CaMgPdAg (space group F4̄3m, cubic) by ML-r²SCAN -> elastic modulus c11 84 GPa
Pr₂Pb₆Se₃O₂₂ (space group Ama2, orthorhombic) by ML-r²SCAN -> elastic modulus c11 141 GPa
Zn₃Mg₂In (space group P4/mmm, tetragonal) by ML-r²SCAN -> elastic modulus c11 73 GPa
Ca₃Ta₂B₁₂P₉Rh₃ (space group P6̄m2, hexagonal) by ML-r²SCAN -> elastic modulus c11 333 GPa
Y2In8Ca (space group P4/mmm) by ML-r²SCAN -> elastic modulus c11 84 GPa
IrMn₂ (space group I4/mmm, tetragonal) by ML-r²SCAN -> elastic modulus c11 258 GPa
YAsTe3 (space group P21/m) by ML-r2SCAN+rVV10 -> elastic modulus c11 58 GPa
Ca₂Ga₆Li (space group P3̄m1, trigonal) by ML-r²SCAN -> elastic modulus c11 93 GPa